Estimates from a network trained on simulations for known or invented materials

Sn(100) on a GeAsSe(001) substrate by ML-r²SCAN+rVV10 (remark: this method failed a lab check) => work of separation per unit area 0.35 J/m²
Mg4 S5 Zn1 (P3m1) by ML-DFT (r2SCAN) => effective mass of electrons 0.29 m_0
AlSb₀.₃₇₅As₀.₆₂₅/Ga₀.₅Al₀.₅As heterojunction, coherently strained to (001)-oriented In₀.₈₁₂₅Ga₀.₁₈₇₅P by ML-HSE06 + SOC (remark: this method failed a lab check) => hole barrier from AlAs₀.₆₂₅Sb₀.₃₇₅ into Al₀.₅Ga₀.₅As 0.16 eV
PdH deposited on diamond(111) by ML-r²SCAN with HSE06 band edges (remark: this method failed a lab check) => φ_Bn 4.33 eV
Ag₃PS₄(010) on a Cu₂ZnSnS₄(100) substrate by ML-r²SCAN+rVV10 (remark: this method failed a lab check) => work of separation per unit area 0.45 J/m²
Ga1 Hf2 Pt9 (P4/mmm) by ML-DFT (r2SCAN) => plasma frequency 2.72 eV
BaCa2P2 (C2/m), Ba on Ca's site by ML-r²SCAN+rVV10 with HSE06 band edges (remark: further charges may be stable) => (0/1+) defect level above the top of the valence band 0.16 eV
Ga6 O16 Sn1 Sr2 Y2 (Cmm2) by ML-DFT (r2SCAN) (remark: without LO-TO splitting) => maximum zone-center phonon frequency (no LO-TO splitting) 801 cm^-1
Al2 O7 Pt2 (Fd3̄m) by ML-DFT (r2SCAN) => bulk elastic modulus 256 GPa
amorphous Al92Ni8 oxide by ML-DFT (r2SCAN) (remark: a learned potential made the glass) => dielectric constant κ (static) 8.8
Mo2 O9 Sn3 (C2) by ML-r²SCANh (remark: without LO-TO splitting) => maximum zone-center phonon frequency (no LO-TO splitting) 842 cm^-1
Ge1 Rh2 Sm2 (Cmce) by ML-DFT (r2SCAN) => bulk resistivity at room temperature 98 uOhm cm